# Surrogate-model predictions

Formula & Space group & Case & Method & Remark & Result \\
\hline
MgGe3Ir2Pt3Se7 & P-1 & - & ML-evGW0 & - & estimated bandgap energy 0.86 eV \\
film of Zn (0001) [P6_3/mmc] on MnTe (0001) [P6_3/mmc] & - & - & ML-r2SCAN+rVV10 with HSE06 band edges & this method failed a lab check & electron injection barrier 0.43 eV \\
MgGe16O32 & Cmce & (010) surface, from the bulk band edges & ML-r2SCAN & - & ionization potential (IP) 6.51 eV \\
SrHfO3–AgNbO3 heterointerface grown on SrTiO3(001) & - & - & an ML model of a dielectric-dependent hybrid+SOC & this method failed a lab check & E_c(AgNbO3) - E_c(SrHfO3) -2.96 eV \\
amorphous 37.2Al$_2$O$_3$·45SiO$_2$·17.8B$_2$O$_3$ & - & - & ML-r2SCAN+rVV10 & a learned potential made the glass & formation energy E_f -2.95 eV atom⁻¹ \\
CdRb2Br4 & P6_3mc & - & ML-r2SCAN & - & low-frequency dielectric constant 7.0 \\
film of Sb2Te (0001) [P-3m1] on InSe (0001) [P-6m2] & - & - & ML-r2SCAN+rVV10 with HSE06 band edges & this method failed a lab check & electron injection barrier -0.10 eV \\
CdLu2O4 & Fd-3m & Lu vacancy hopping, ion charge: 2, path: the easiest & ML-HSE06 on a learned potential's paths & - & migration barrier 2.00 eV \\
amorphous HfO2 with a largely disordered Ag3Ru metal gate & - & - & ML-r2SCAN & a learned potential made the glass & ideal work of separation with unrelaxed surfaces 0.98 J/m2 \\
Al (aluminum) & P6_3/mmc & Nb at infinite dilution & ML-r2SCAN & - & enthalpy of dissolution of the solute from its elemental form -1.04 eV \\
In31.4Al4.3Si3.5O60.7 glass & - & - & ML-r2SCAN+rVV10 & a learned potential made the glass & elastic modulus (E) 107 GPa \\
Os(0001) on LaScO3(100) (orthorhombic perovskite structure) & - & - & ML-r2SCAN+rVV10 with HSE06 band edges & - & electron injection barrier 2.49 eV \\
Na2O (111)/Ru (0001) interface & - & - & ML-r2SCAN+rVV10 with HSE06 band edges & - & electron injection barrier 2.55 eV \\
AlPdSi & Cmce & (3 1 0) slab & ML-r2SCAN & - & work function φ 4.58 eV \\
PaCoC2 & P4/nmm & - & ML-r2SCAN & - & bulk elastic modulus 255 GPa \\
Si0.75Ge0.25–GaAs heterointerface grown on Si0.75Ge0.25(001) & - & - & ML-HSE06+SOC & this method failed a lab check & E_v(Si0.75Ge0.25) - E_v(GaAs) -0.24 eV \\
NpBiRb2Te4 & P2/m & - & ML-HSE06, on the structure from r2SCAN+rVV10 & - & optical dielectric constant 7.31 \\
MgS (100) [Fm-3m] deposited on RbLuO2 (0001) [R-3m] & - & - & ML-r2SCAN+rVV10 & this method failed a lab check & W_sep 0.15 J/m2 \\
In19.6Ga12.8Al7.6O60 glass & - & - & ML-r2SCAN+rVV10 & a learned potential made the glass & mass density ρ_m 5.75 g/cm³ \\
C3H5N2O4PZn & P2_1/c & (1 0 0) slab & ML-RPBE & - & adsorption energy of atomic carbon at the GGA-RPBE level 4.80 eV \\
PdY2Ge2 & C2/m & - & ML-r2SCAN & - & G 55 GPa \\
CdBa11Te4O24 & I4_1/a & - & ML-r2SCAN+rVV10 & - & conduction-band effective mass 0.52 m_e \\
Al17.7Si11.7Y8.3O62.3 glass & - & - & ML-r2SCAN & a learned potential made the glass & energy of formation -3.22 eV atom⁻¹ \\
Fe (110)/single-layer GaS contact & - & - & ML-r2SCAN+rVV10 & - & work of separation without relaxation 1.14 J/m2 \\